Machine-learning estimates, not calculations

zinc-blende SiGe (F-43m), 1NN complex of one Se atom in place of a host Ge atom with P on the Ge sublattice, an ordered alloy; estimated HSE06 (remark: shallow levels aren't counted); +1/0 thermodynamic level below the CBM: 0.06 eV
beta-Si3N4 (P63/m), missing nitrogen atom paired with a manganese atom at an interstitial site; surrogate HSE06; binding energy of the pair in charge state -2: 2.92 eV